Machine-learning estimates, not calculations

P63/mmc PdTe(10-10) on F-43m ZnSe(110) by estimated r2SCAN+rVV10 (remark: this method failed a lab check: work of separation) → work of separation 0.63 J/m2
P4/mmm NbRu(101) on I4/mmm ZrH2(112) by estimated r2SCAN+rVV10 → work of separation 2.93 J/m2
Sb2S3(100)/Sr2Nb2O7(010) stack by estimated r2SCAN+rVV10 → work of separation 0.32 J/m2
Y(0001) on top of Li2O(111) (antifluorite structure) by estimated r2SCAN+rVV10 (remark: this method failed a lab check: a work of adhesion's change between two substrates) → work of separation 0.58 J/m2
Pt(001) on TiN(110) (rock salt structure) by estimated r2SCAN+rVV10 (remark: this method has passed no lab check, and failed one on pairs that react) → work of separation 3.82 J/m2
P63/mmc Ti2AlC(0001) on P6/mmm BaAg5(0001) by estimated r2SCAN+rVV10 → work of separation 3.11 J/m2
δ-NbN(100)/Mg3Sb2(01-11) stack by estimated r2SCAN+rVV10 (remark: this method failed a lab check: work of separation) → work of separation 0.76 J/m2
Fm-3m Ir(110) on R3m InSe(0001) by estimated r2SCAN+rVV10 (remark: this method failed a lab check: work of separation) → work of separation 1.46 J/m2
Li(110)/Fe(110) stack by estimated r2SCAN+rVV10 → work of separation 2.16 J/m2
Cmcm HfSi2(021) on Im-3m V(100) by estimated r2SCAN+rVV10 → work of separation 4.21 J/m2
RbTbSe2(10-14)/RbSmSe2(10-14) stack by estimated r2SCAN+rVV10 → work of separation 1.05 J/m2
P63/mmc Zr(10-11) on I-42d AgGaSe2(103) by estimated r2SCAN+rVV10 (remark: this method failed a lab check: work of separation) → work of separation 2.79 J/m2
Mo2N(001)/PtSn(10-11) stack by estimated r2SCAN+rVV10 → work of separation 2.81 J/m2
rhombohedral Al2O3(0001)/Sr3V2O8(0001) stack by estimated r2SCAN+rVV10 → work of separation 1.94 J/m2
Fm-3m RbCl(100) on P42/mnm SnO2(100) by estimated r2SCAN+rVV10 → work of separation 0.47 J/m2
NbB(010)/IrO2(100) stack by estimated r2SCAN+rVV10 → work of separation 5.46 J/m2